Provenance: each value below was estimated by a machine-learned model emulating the named method, and none was calculated or measured. Some random noise has been added.

Evaluating the interface segregation energy for substitutional Te at the boundary between SiGe3(001) and a film of Ta0.8Zr0.2O2.4 (remark: an idealized interface; a learned potential made the glass) with estimated r²SCAN gives about -1.43 eV.
Evaluating the segregation energy (dopant energy at the best interface site minus that inside the semiconductor) for the Be_Si substitutional defect at the interface between Ta0.9Nb0.1O2.5 and Si(001) (remark: an idealized interface; a learned potential made the glass) with estimated r²SCAN gives -1.2 eV.
The estimated r²SCAN number for the best-site segregation energy (interface minus semiconductor interior) of an interstitial Nb atom at the interface of K on Si(111) (remark: an idealized interface) is -1.17 eV.
Modelling H at an interstitial site at the Si(111) face beneath a layer of VCoSi (remark: an idealized interface) with estimated r²SCAN, one finds that the best-site segregation energy (interface minus semiconductor interior) is -1.4 eV.
Within the estimated r²SCAN approximation, the minimum segregation energy (interface minus semiconductor interior, at the most favourable site) for interstitial Ti at the plane of contact between Pt2Ge and Si(001) (remark: an idealized interface) takes the value -2.5 eV.
At the estimated r²SCAN level, the segregation energy for an interface between Al2Si2O7 and Ge(001) containing one Cr atom in an interstitial position (remark: an idealized interface; a learned potential made the glass) is -1.15 eV.
For the Co_i defect at the ZrGe/Si(001) interface (remark: an idealized interface), the best-site segregation energy expected from estimated r²SCAN is -2.3 eV.
The estimated r²SCAN result for the best-site segregation energy (interface minus semiconductor interior) of the Pt_i defect placed at the Au (fcc)-on-Si(111) interface (remark: an idealized interface) is about -1.4 eV.
When the SiO2/Si(001) interface with an extra Li atom between lattice sites (remark: an idealized interface; a learned potential made the glass) is treated with estimated r²SCAN, the segregation energy (final minus initial energy as the dopant leaves the semiconductor interior for the best interface site) is -1.7 eV.
The entry for the Ru_i defect placed at the ScNiSi (relaxed from COD 1523283)-on-Si(001) interface (remark: an idealized interface) records the estimated r²SCAN interface segregation energy (lowest-energy interface site minus semiconductor bulk site) as -2.16 eV.
Within the estimated r²SCAN approximation, the dopant segregation energy (best interface site relative to the semiconductor interior, negative if the interface is preferred) for an interstitial Cr atom where Re2P meets Si(001) (remark: an idealized interface) takes the value -2.5 eV.
For the Pd interstitial at the boundary between Si3Ge(001) and a film of HfO2 (remark: an idealized interface; a learned potential made the glass), the interface segregation energy (lowest-energy interface site minus semiconductor bulk site) at the estimated r²SCAN level of theory is -0.3 eV.
At the estimated r²SCAN level, the dopant segregation energy (best interface site relative to the semiconductor interior, negative if the interface is preferred) for interstitial Zn located at the Si(110)/Mg boundary (remark: an idealized interface) is about -2.0 eV.
For the best-site segregation energy of the Dy2O3/SiGe(001) interface with a single As atom replacing Si (remark: an idealized interface; a learned potential made the glass), estimated r²SCAN yields -0.5 eV.
According to estimated r²SCAN, the minimum segregation energy (interface minus semiconductor interior, at the most favourable site) for Ru at an interstitial site at the interface that Ge(110) forms with Ti (remark: an idealized interface) equals about -2.67 eV.
The estimated r²SCAN data give the interface segregation energy for NiSi2 on Ge(001) with C on a host lattice site at the interface (remark: an idealized interface) as -0.2 eV.
With the estimated r²SCAN functional, the interfacial segregation energy (energy at the preferred interface site, taking the semiconductor interior as zero) for the C_i defect at the interface of Rh2Sn (relaxed from COD 1522864) on Si(111) (remark: an idealized interface) works out to -1.76 eV.
According to estimated r²SCAN, the interfacial dopant segregation energy for the Zr0.6Tm0.4O1.54N0.17/Si(001) heterointerface hosting O at an interstitial site (remark: an idealized interface; a learned potential made the glass) equals -1.2 eV.
